ML-r²SCAN with HSE06 band edges predicts that an Al-on-Sn substitution (AlSn) in tetragonal titanium tin oxide (TiSnO₃) [I4, tetragonal] (at the chemical potential limit most favorable to the defect) (remark: further charges may be stable) has a formation energy with Fermi level in mid gap of 1.4 eV. ML-r²SCAN with HSE06 band edges predicts that a vacant S site (VS) in monoclinic hafnium tin sulfide (Hf₃Sn₂S₈) [C2/m, monoclinic] (at the chemical potential limit most favorable to the defect) (remark: further charges may be stable) has a formation energy with Fermi level in mid gap of 1.2 eV.